formula  symmetry  functional  formation energy with spin-orbit coupling [eV/atom]
Ca3LaScPt4Au  Immm  ML-r²SCAN  -1.0
Y-Pd-Sn compound YPdSn  F4̄3m  ML-r²SCAN  -0.9